Approximate values from a learned model for real and hypothetical materials (not first-principles results):

At the ML-r2SCAN meta-GGA level, Cd2OTe (P63/mmc, #194) shows a T_D derived from the average phonon frequency of 302 K.
According to ML-r2SCAN meta-GGA, YB24Rh7W7 (Immm, #71) has a T_D derived from the average phonon frequency of 849 K.
According to ML-r2SCAN meta-GGA, strontium yttrate (Cmcm, #63) has a T_D derived from the average phonon frequency of 553 K.
At the ML-r2SCAN+rVV10 level, AgBi5Te8 (F-43m, #216) shows a T_D derived from the average phonon frequency of 152 K.
At the ML-r2SCAN meta-GGA level, LiYSeS (R3m, #160) shows a T_D derived from the average phonon frequency of 330 K.
At the ML-r2SCAN+rVV10 level, Co(CH4N2Te)2(TeCN)2 (P-1, #2) shows a T_D derived from the average phonon frequency of 1742 K.
According to ML-r2SCAN meta-GGA, Si3Pt (Pm-3n, #223) has a T_D derived from the average phonon frequency of 505 K.
According to ML-r2SCAN meta-GGA, Zn2OSe (I-42d) has a T_D derived from the average phonon frequency of 430 K.
At the ML-r2SCAN meta-GGA level, SbWO2(NO3) (Pbcn, #60) shows a T_D derived from the average phonon frequency of 804 K.
At the ML-r2SCAN meta-GGA level, Ca(GaH4)2 (P42/m) shows a T_D derived from the average phonon frequency of 1574 K.
According to ML-r2SCAN+rVV10, Bi2NbO5 (P2/m, #10) has a T_D derived from the average phonon frequency of 553 K.
At the ML-r2SCAN+rVV10 level, LiC4ONH7Cl (C2/m, #12) shows a T_D derived from the average phonon frequency of 2118 K.
According to ML-r2SCAN meta-GGA, Th5SiS4 (Immm, #71) has a T_D derived from the average phonon frequency of 321 K.
At the ML-r2SCAN meta-GGA level, BaAgAlSe3 (P21/m, #11) shows a T_D derived from the average phonon frequency of 263 K.
According to ML-r2SCAN+rVV10, Ca5Sb3 (P63/mcm, #193) has a T_D derived from the average phonon frequency of 253 K.
According to ML-r2SCAN meta-GGA, PrOs2 (Fd-3m) has a T_D derived from the average phonon frequency of 208 K.